Machine-learning estimates, not calculations

When Ga on O's site next to interstitial Ni in monoclinic ZrO2 (P21/c) is calculated with surrogate HSE (remark: shallow levels aren't counted), the E(-/2-) - E_VBM is 4.15 eV.
When a nearest-neighbor Na(i)–N(i) pair in Si is calculated with ML-predicted HSE, the complex binding energy (N(i)⁻ + Na(i)⁺ → (N(i)–Na(i))⁰, positive = bound) is 1.2 eV.
When a nearest-neighbor Ni(i)–H(i) pair in ZnSe is calculated with ML-estimated HSE, the complex binding energy (H(i)⁻ + Ni(i)⁰ → (H(i)–Ni(i))⁻, positive = bound) is 0.46 eV.
We ran ML-estimated HSE on a nearest-neighbor H(i)–C(i) pair in argutite (GeO2) and found that its complex binding energy (Fermi energy at the conduction band edge, positive = bound) is 1.54 eV.
We ran ML-predicted HSE on I on O's site next to N on O's site in monoclinic HfO2 (P21/c) and found that its complex binding energy (I(O)³⁺ + N(O)⁴⁺ → (I(O)–N(O))⁷⁺, positive = bound) is -0.88 eV.
When O on Si's site next to interstitial N in 4H-SiC (P63mc) is calculated with ML-HSE (remark: shallow levels aren't counted), the acceptor ionization energy (0/-) is 2.4 eV.
When a nearest-neighbor Ti(Zn)–Na(Zn) pair in zinc blende ZnS is calculated with estimated HSE (remark: shallow levels aren't counted), the E_CBM - E(0/-) is 0.8 eV.
We ran ML-HSE on a nearest-neighbor Mn(In)–Ag(In) pair in InP (remark: shallow levels aren't counted) and found that its E(-/2-) - E_VBM is 0.73 eV.
We ran surrogate HSE on interstitial N next to interstitial N in rutile SnO2 (P42/mnm) and found that its complex binding energy (neutral defects, positive = bound) is 1.91 eV.
When a nearest-neighbor Sc(Si)–Sb(Si) pair in β-Si3N4 (No. 176) is calculated with estimated HSE (remark: shallow levels aren't counted), the E(0/2-) - E_VBM is 3.98 eV.
We ran estimated HSE on migration of the Sb interstitial in garnet Y3Al5O12 (q = +5) and found that its migration barrier is 2.02 eV.
We ran ML-HSE on a nearest-neighbor V(S)–Zn(W) pair in tungstenite (WS2) (No. 194) and found that its complex binding energy (neutral defects, positive = bound) is 1.31 eV.
When a nearest-neighbor Co(i)–Al(C) pair in C (No. 227) is calculated with ML-estimated HSE, the complex binding energy (Al(C)⁻ + Co(i)⁰ → (Al(C)–Co(i))⁻, positive = bound) is 0.5 eV.
We ran estimated HSE on a nearest-neighbor Cu(i)–Hf(W) pair in 2H-WSe2 (No. 194) and found that its complex binding energy (Hf(W)⁻ + Cu(i)⁺ → (Hf(W)–Cu(i))⁰, positive = bound) is 0.63 eV.
We ran estimated HSE on a nearest-neighbor P(Mo)–Cl(S) pair in 2H-MoS2 and found that its complex binding energy (Cl(S)⁺ + P(Mo)⁻ → (Cl(S)–P(Mo))⁰, positive = bound) is 0.92 eV.
We ran ML-estimated HSE on migration of the N interstitial in β-Ga2O3 (q = -3) and found that its migration barrier is 1.87 eV.
We ran estimated r²SCAN on F migration by the interstitial mechanism in GaSb (F-43m) (zinc-blende, charge -1) and found that its migration barrier is 0.91 eV.
We ran estimated HSE on a nearest-neighbor V(B)–Ta(B) pair in cubic BN and found that its complex binding energy (Fermi energy at the conduction band edge, positive = bound) is 1.69 eV.
When a nearest-neighbor Fe(i)–Al(Ga) pair in GaN is calculated with ML-predicted HSE, the complex binding energy (Al(Ga)⁰ + Fe(i)³⁺ → (Al(Ga)–Fe(i))³⁺, positive = bound) is -0.04 eV.
When a nearest-neighbor C(i)–V(Si) pair in zinc blende Si0.5Ge0.5 (alloy in an ordered configuration) is calculated with ML-estimated HSE, the complex binding energy (neutral defects, positive = bound) is 2.43 eV.
When a nearest-neighbor Sn(Sc)–Mo(Sc) pair in cubic Sc2O3 (No. 206) is calculated with surrogate HSE, the complex binding energy (Fermi energy at the conduction band edge, positive = bound) is -0.07 eV.
When a nearest-neighbor P(Sn)–Mg(Sn) pair in romarchite (SnO) is calculated with ML-HSE, the complex binding energy (neutral defects, positive = bound) is 0.38 eV.
We ran ML-estimated HSE on P-vacancy-assisted migration of P-site O in GaP (q = +2) and found that its migration barrier is 2.68 eV.
When Be on La's site next to Ca on La's site in hexagonal La2O3 (P-3m1) is calculated with surrogate HSE, the complex binding energy (Be(La)⁺ + Ca(La)⁻ → (Be(La)–Ca(La))⁰, positive = bound) is 0.45 eV.
When a nearest-neighbor Zr(Hf)–Na(Si) pair in HfSiO4 (No. 141) is calculated with ML-HSE (remark: shallow levels aren't counted), the E(-/2-) - E_VBM is 2.43 eV.
We ran ML-HSE on a nearest-neighbor V(Y)–Sr(Y) pair in cubic Y2O3 (remark: shallow levels aren't counted) and found that its E(-/4-) - E_VBM is 2.15 eV.
We ran ML-estimated HSE on As-vacancy-assisted migration of As-site Ga in AlAs (q = -1) and found that its migration barrier is 2.7 eV.
When a nearest-neighbor Fe(i)–V(As) pair in GaAs is calculated with surrogate HSE, the complex binding energy (V(As)⁺ + Fe(i)⁺ → (V(As)–Fe(i))²⁺, positive = bound) is 0.55 eV.
We ran estimated r²SCAN on O migration by the vacancy mechanism in NiSi (Pnma) (orthorhombic, on Si's site, paired with a vacancy of Si) and found that its migration barrier is 1.46 eV.
We ran surrogate r²SCAN on migration of the In interstitial in cuprite Cu2O (q = +1) and found that its migration barrier is 0.32 eV.
When Be on Al's site next to Sc on Al's site in θ-Al2O3 (C2/m) is calculated with ML-predicted HSE (remark: shallow levels aren't counted), the E_CBM - E(0/-) is 5.46 eV.
When migration of the He interstitial in CdTe (q = 0) is calculated with estimated r²SCAN, the migration barrier is 0.55 eV.